Rough figures, taken from calculations and perturbed at random

α-Al2O3, first-neighbour pair formed by the Mg_Al substitutional defect and one Cu atom in an interstitial position
functional: approximate HSE06
remark: Mg_Al–Cu_i can rearrange into a lower defect
thermodynamic charge transition level (+1/0) from the valence band: 3.18 eV

monoclinic ZrO2, O at an interstitial site immediately neighbouring Ge on the Zr sublattice
functional: approximate HSE06
(0/-2) level measured from the valence band maximum: 2.22 eV

monoclinic HfO2 (P21/c), Ta_Hf-N_i pair
functional: approximate HSE06
remark: Ta_Hf–N_i can rearrange into a lower defect
transition level above valence band (+2/0): 2.36 eV

zinc-blende SiC, boron replacing a carbon atom next to boron in place of one carbon atom
functional: approximate HSE06
transition level above valence band (+1/0): 0.37 eV